ZnCl2 (space group P21/c) by ML-r²SCAN -> hole polaron binding 150 meV
Rb2CeNp2S6 (space group P-1) by ML-r²SCAN+rVV10 -> hole density of states mass 11.9 m_e
N3Si (space group Fddd) by ML-r²SCAN -> hydrostatic bulk modulus 90 GPa
KAg3TeS (space group P1) by ML-r²SCAN+rVV10 -> cohesive energy 3.06 eV/atom